{"formula": "AgF4Na2", "sg": "P21/c", "case": "(10-2) slab", "xc": "ML-r2SCAN", "IP [eV]": 6.05}
{"formula": "BaLa2O5Pd", "sg": "P4/mbm", "case": "magnesium at the oxygen position", "xc": "ML-HSE06", "remark": "further charges may be stable", "donor level (1+/0) above Ev [eV]": 2.47}